ML-r2SCAN with HSE06 band edges predicts that a Sr interstitial in SrZrF6 [Cmme] (in the growth limit that most favours this defect) (remark: further charges may be stable) has a midgap formation energy of -1.21 eV.
ML-r2SCAN+rVV10 with HSE06 band edges gives a Be-on-Se substitution in GaSe [R3m] (in the growth limit that most favours this defect) (remark: further charges may be stable) a midgap formation energy of 2.62 eV.
an ML model of the study of a defect (r2SCAN, against HSE06's band edges) predicts that an interstitial Ag atom in CdBe2Se3 [Fdd2] (remark: further charges may be stable) has a defect formation enthalpy at mid-gap EF under the growth conditions most favourable to the defect of 2.43 eV.
ML-r2SCAN with HSE06 band edges predicts that a Br antisite on the O site in AcMoO4Br [P-1] (in the growth limit that most favours this defect) (remark: further charges may be stable) has a midgap formation energy of 1.58 eV.
an ML model of the study of a defect (r2SCAN, against HSE06's band edges, with one trapped carrier's self-interaction removed) gives a Li-on-Si substitution in SrSiN2 [Pbca] (remark: further charges may be stable) a defect formation enthalpy at mid-gap EF under the growth conditions most favourable to the defect of 2.35 eV.
ML-r2SCAN with HSE06 band edges predicts that a F-site vacancy in SrZr2F10 [C2/c] (in the growth limit that most favours this defect) (remark: further charges may be stable) has a midgap formation energy of -1.89 eV.
ML-r2SCAN with HSE06 band edges gives Cr on Al's site in CuAlCl4 [P-42c] (in the growth that favours it most) (remark: further charges may be stable) a midgap formation energy of 1.03 eV.
ML-r2SCAN with HSE06 band edges gives F on S's site in Zn5Se4S [R3m] (in the growth that favours it most) (remark: further charges may be stable) a midgap formation energy of 0.97 eV.
ML-r2SCAN with HSE06 band edges predicts that a Cu-on-Zn substitution in Zn2P2O7 [C2/m] (in the growth limit that most favours this defect) (remark: further charges may be stable) has a midgap formation energy of 0.04 eV.
ML-r2SCAN with HSE06 band edges predicts that a Br-on-O substitution in BaAgP3O9 [P2_12_12_1] (in the growth limit that most favours this defect) (remark: further charges may be stable) has a midgap formation energy of 2.50 eV.
an ML model of the study of a defect (r2SCAN, against HSE06's band edges) gives interstitial S in MgGaON [Pca21] (remark: further charges may be stable) a defect formation enthalpy at mid-gap EF under the growth conditions most favourable to the defect of 5.47 eV.
an ML model of the study of a defect (r2SCAN, against HSE06's band edges) gives an interstitial Li atom in NaGa5O8 [P4_332] (remark: further charges may be stable) a defect formation enthalpy at mid-gap EF under the growth conditions most favourable to the defect of 0.05 eV.
an ML model of the study of a defect (r2SCAN+rVV10, against HSE06's band edges) gives an interstitial H atom in ordered GaSb0.75As0.25 [P-43m] (remark: further charges may be stable) a defect formation enthalpy at mid-gap EF under the growth conditions most favourable to the defect of 1.88 eV.
ML-r2SCAN with HSE06 band edges predicts that a Zn-on-Ho substitution in Ho4Ga2O9 [P2_1/c] (in the growth limit that most favours this defect) (remark: further charges may be stable) has a midgap formation energy of 0.97 eV.
ML-r2SCAN with HSE06 band edges gives Ta vacancy in TaNb2Tl2CoO12 [P-1] (in the growth that favours it most) (remark: further charges may be stable) a midgap formation energy of 6.12 eV.
ML-r2SCAN with HSE06 band edges predicts that a S-on-O substitution in Pb3ZrTi2O9 [Pmm2] (in the growth limit that most favours this defect) (remark: further charges may be stable) has a midgap formation energy of 1.84 eV.